At the ML-DFT-r2SCAN level, AuLu on a-ZrO₂ (remark: a learned potential made the glass; this method failed a lab check) shows an EWF of 3.59 eV.
At the ML-DFT-r2SCAN level, largely disordered Zr₃Hf on a-ZrO₂, interfacial oxygen 7 nm⁻² (remark: a learned potential made the glass; this method failed a lab check) shows an EWF of 3.51 eV.
At the ML-DFT-r2SCAN level, largely disordered LaW on a-HfO₂ (remark: a learned potential made the glass; this method failed a lab check) shows an EWF of 3.33 eV.
At the ML-DFT-r2SCAN level, ReCr on a-ZrO₂ (remark: a learned potential made the glass; this method failed a lab check) shows an EWF of 4.16 eV.
At the ML-DFT-r2SCAN level, crystalline WZrC₂ on a-HfO₂ (remark: a learned potential made the glass; this method failed a lab check) shows an EWF of 4.00 eV.
At the ML-DFT-r2SCAN level, Ta₃Lu on a-SiO₂ (remark: a learned potential made the glass; this method failed a lab check) shows an EWF of 3.48 eV.
At the ML-DFT-r2SCAN level, crystalline Mo₃NbC₄ on a-HfO₂, interfacial oxygen 4.5 nm⁻² (remark: a learned potential made the glass; this method failed a lab check) shows an EWF of 4.26 eV.
At the ML-DFT-r2SCAN level, Ta₃Ir on a-SiO₂ (remark: a learned potential made the glass; this method failed a lab check) shows an EWF of 4.06 eV.
According to ML-DFT-r2SCAN, IrLu on a-Al₂O₃ (remark: a learned potential made the glass; this method failed a lab check) has an EWF of 3.62 eV.
According to ML-DFT-r2SCAN, Hf₃Cr on a-ZrO₂ (remark: a learned potential made the glass; this method failed a lab check) has an EWF of 3.69 eV.
At the ML-DFT-r2SCAN level, ScTa on a-HfSiO₄ (remark: a learned potential made the glass; this method failed a lab check) shows an EWF of 3.76 eV.
At the ML-DFT-r2SCAN level, Ta3Ru on amorphous ZrO2 with 4.5 O/nm² between them (remark: a learned potential made the glass; this method failed a lab check) shows an EWF of 3.99 eV.
According to ML-DFT-r2SCAN, TlCa on amorphous HfO2 (remark: a learned potential made the glass; this method failed a lab check) has an EWF of 3.28 eV.
According to ML-DFT-r2SCAN, crystalline ZrPtC₂ on a-HfO₂ (remark: a learned potential made the glass; this method failed a lab check) has an EWF of 4.34 eV.
According to ML-DFT-r2SCAN, LaPt on amorphous HfO2 with 2 O/nm² between them (remark: a learned potential made the glass; this method failed a lab check) has an EWF of 3.50 eV.
According to ML-DFT-r2SCAN, PdSi on a-Al₂O₃ (remark: a learned potential made the glass; this method failed a lab check) has an EWF of 4.32 eV.